Task: estimate the ML-DFT-HSE06 result for rhombohedral Ba3MnBi2WO10 (#148).
Answer: estimated Eg (with SOC) 2.17 eV

Task: estimate the ML-DFT-r2SCAN result for rhombohedral Ca3Pd8Bi (#160).
Answer: estimated Eg (with SOC) 0.00 eV

Task: estimate the ML-DFT-r2SCAN result for a monoclinic VAlO4(1 0 0) slab (#4) (from the bulk band edges).
Answer: electron affinity (EA) 4.83 eV

Q: What does ML-DFT-r2SCAN give for a tetragonal SrSn2Ge2(1 1 4) slab (#139)?
A: The scalar surface stress ½ Tr f (positive if tensile) is 1.07 N/m.

Task: estimate the ML-r²SCAN+rVV10 result for tetragonal MgTi2Cu7Sb4P4 (#119).
Answer: mean atomic volume 17.5 Å^3/atom

Q: What does ML-r²SCAN+rVV10 with HSE06 band edges give for HgF2(100) with a KH(100) overlayer?
A: The conduction band offset (KH relative to HgF2) is 3.35 eV.

Q: What does ML-r²SCAN, against HSE06's band edges give for a substitutional P impurity at the S site in tetragonal Al2SiS (#122)?
A: The depth of the defect's deepest level from the nearer band edge is 0.419 eV.

Q: What does ML-DFT-r2SCAN give for tetragonal NiCa2F6 (#139)?
A: The m* of holes parallel to the (001) plane is 7.8 m_0.

Task: estimate the ML-DFT-r2SCAN result for Ca2Ir2Pt (Immm).
Answer: fraction of daylight transmitted by a 10-nm-thick film 34.1 %

Q: What does ML-DFT-r2SCAN give for CaTa2In3 (Cmcm)?
A: The localised surface plasmon Q factor (−ε1/ε2) for 633 nm light is 0.01.

Q: What does ML-DFT-r2SCAN give for hexagonal Sc3CN2 (#194)?
A: The reflectance at 633 nm is 34.5 %.

Task: estimate the ML-DFT-r2SCAN result for tetragonal ScCr4Sn3 (#139).
Answer: total DOS at the Fermi energy 0.493 per eV per atom